A machine-learned model estimated all of the following values to approximate the stated functional; they are not calculations or measurements. Some random noise has been added.

The pair binding strength (energy by which the neutral pair lies below its separate neutral constituents) that ML-estimated HSE06 assigns to the first-neighbour pair formed by the Si_Se substitutional defect and a single Ru interstitial in ZnSe (F-43m) is about 3.4 eV.
For reference, the ML-estimated r2SCAN bulk-to-interface segregation energy for one Se atom in place of a host Ge atom where Nb2AlC meets Ge(110) (remark: an idealized interface) is -2.70 eV.
Modelling the nearest-neighbour pair of an extra Ti atom between lattice sites and one Li atom in place of a host Al atom in Al2O3 (R-3c) (remark: all defects neutral) with ML-estimated HSE06, one finds that the defect-pair binding energy is 10.3 eV.
We consider the ZnIn3V cluster in Si (Fd-3m) (remark: all defects neutral), for which the ML-estimated HSE06 total vacancy-dopant binding energy is 6.35 eV.
The entry for Si (Fd-3m) containing interstitial N attached to a monovacancy with one C substituted in its first shell records the ML-estimated HSE06 trapping energy (energy released when the neutral cluster binds one more neutral interstitial) as about 4.5 eV.
System: substitutional O on the C site next to an extra Ti atom between lattice sites in 3C-SiC (remark: all defects neutral); functional: ML-estimated HSE06; defect-defect binding energy: 1.33 eV.
